Estimated by a model fitted to DFT

Q: What does ML-predicted r²SCAN+rVV10 give for cubic NdPt₂(110) grown on tetragonal Zr₃Te(110)?
A: The work of separation (WoS) is 4.16 J/m².

Task: estimate the ML-predicted r²SCAN+rVV10 result for trigonal zirconium ditelluride (0001) grown on cubic ZrIr₃(100).
Answer: work of separation (WoS) 1.86 J/m²

Task: estimate the ML-predicted r²SCAN+rVV10 result for cubic scandium monoselenide (100) grown on cubic iridium(111).
Answer: work of separation (WoS) 2.99 J/m²

Task: estimate the ML-predicted r²SCAN+rVV10 result for cubic cobalt chromite (100) grown on orthorhombic copper antimony disulfide (001).
Answer: work of separation (WoS) 1.14 J/m²

Q: What does ML-predicted r²SCAN+rVV10 give for cubic niobium nitride (100) grown on cubic ZrRh₃(100)?
A: The work of separation (WoS) is 3.45 J/m².

Task: estimate the ML-predicted r²SCAN+rVV10 result for hexagonal zirconium(101̄1) grown on cubic Co₂FeAl(100).
Answer: work of separation (WoS) 4.94 J/m²

Task: estimate the ML-predicted r²SCAN+rVV10 result for cubic indium arsenide (110) grown on cubic strontium oxide (100).
Answer: work of separation (WoS) 0.5 J/m²

Q: What does ML-predicted r²SCAN+rVV10 give for rhombohedral PdCoO₂(0001) grown on cubic gold(111)?
A: The work of separation (WoS) is 3.63 J/m².

Task: estimate the ML-predicted r²SCAN+rVV10 result for tetragonal dinickel boride (101) grown on orthorhombic nickel monosilicide (001).
Answer: work of separation (WoS) 4.11 J/m²

Task: estimate the ML-predicted r²SCAN+rVV10 result for hexagonal tungsten carbide (101̄0) grown on trigonal palladium ditelluride (0001).
Answer: work of separation (WoS) 1.4 J/m²

Task: estimate the ML-predicted r²SCAN+rVV10 result for tetragonal silver aluminum sulfide (110) grown on tetragonal magnesium silicon arsenide (110).
Answer: work of separation (WoS) 1.34 J/m²

Q: What does ML-predicted r²SCAN+rVV10 give for cubic NbRuSb(100) grown on cubic barium zirconate (100)?
A: The work of separation (WoS) is 1.41 J/m².

Task: estimate the ML-predicted r²SCAN+rVV10 result for tungsten disilicide (101) covered by silver(111) (remark: this method has passed no lab check, and failed one on pairs that react).
Answer: interfacial cleavage energy 2.25 J/m²

Task: estimate the ML-predicted r²SCAN+rVV10 result for cubic scandium trialuminide (110) grown on tantalum nitride (112̄0) [P6̄m2].
Answer: work of separation (WoS) 3.51 J/m²

Q: What does ML-predicted r²SCAN+rVV10 give for hexagonal titanium(0001) grown on cubic Co₂FeAl(110)?
A: The work of separation (WoS) is 4.88 J/m².

Q: What does ML-predicted r²SCAN+rVV10 give for rhombohedral cesium dichloroiodide (011̄2) grown on monoclinic Al₂Ge₂O₇(111̄)?
A: The work of separation (WoS) is 0.39 J/m².

Task: estimate the ML-predicted r²SCAN+rVV10 result for cubic LaPd₃(110) grown on cubic HfMo₂(110).
Answer: work of separation (WoS) 4.18 J/m²

Task: estimate the ML-predicted r²SCAN+rVV10 result for Fm-3m Au(111) on Pm-3m ScPt3(100).
Answer: work of separation (WoS) 3.17 J/m²

Q: What does ML-predicted r²SCAN+rVV10 give for Ce(111) on Ti-ended Ti2AlN(0001) (211 MAX structure) (remark: this method has passed no lab check, and failed one on pairs that react)?
A: The interfacial cleavage energy is 3.06 J/m².

Q: What does ML-predicted r²SCAN+rVV10 give for tetragonal Ba₂ZnN₂(110) grown on orthorhombic Ba₂ZnSb₂(110)?
A: The work of separation (WoS) is 0.55 J/m².

Q: What does ML-predicted r²SCAN+rVV10 give for cubic YbIn(100) grown on trigonal hafnium disulfide (0001) (remark: this method failed a lab check: work of separation)?
A: The work of separation (WoS) is 1.62 J/m².

Task: estimate the ML-predicted r²SCAN+rVV10 result for hexagonal osmium(101̄1) grown on hexagonal terbium(101̄0).
Answer: work of separation (WoS) 4.46 J/m²

Task: estimate the ML-predicted r²SCAN+rVV10 result for P-3m1 Ti2O(01-11) on Pbcn Mo2C(010).
Answer: work of separation (WoS) 4.12 J/m²

Q: What does ML-predicted r²SCAN+rVV10 give for Pm-3m YAg(110) on Pm-3m HfRu(110)?
A: The work of separation (WoS) is 3.01 J/m².

Task: estimate the ML-predicted r²SCAN+rVV10 result for rhombohedral KLaTe₂(0001) grown on tin selenide (100) [Pnma].
Answer: work of separation (WoS) 0.27 J/m²

Task: estimate the ML-predicted r²SCAN+rVV10 result for hexagonal LiPd(0001) grown on tetragonal zirconium germanate (103) (remark: this method failed a lab check: work of separation).
Answer: work of separation (WoS) 3.45 J/m²

Q: What does ML-predicted r²SCAN+rVV10 give for Pm-3m NdCd(100) on Fm-3m TaC(100)?
A: The work of separation (WoS) is 2.19 J/m².

Task: estimate the ML-predicted r²SCAN+rVV10 result for cubic silver(110) grown on cubic titanium nickel tin (110) (remark: this method failed a lab check: work of separation).
Answer: work of separation (WoS) 2.56 J/m²

Q: What does ML-predicted r²SCAN+rVV10 give for hexagonal osmium(101̄1) grown on hexagonal SrP(101̄0) (remark: this method failed a lab check: work of separation)?
A: The work of separation (WoS) is 2.92 J/m².

Q: What does ML-predicted r²SCAN+rVV10 give for tetragonal ruthenium dioxide (100) grown on cubic lead(111)?
A: The work of separation (WoS) is 1.16 J/m².

Q: What does ML-predicted r²SCAN+rVV10 give for Pmmn Ag3Sn(001) on P-3m1 Ho2O2Se(01-11) (remark: this method failed a lab check: work of separation)?
A: The work of separation (WoS) is 0.78 J/m².

Task: estimate the ML-predicted r²SCAN+rVV10 result for cubic Sc₃InN(110) grown on orthorhombic calcium titanate (001) (remark: this method failed a lab check: work of separation).
Answer: work of separation (WoS) 1.75 J/m²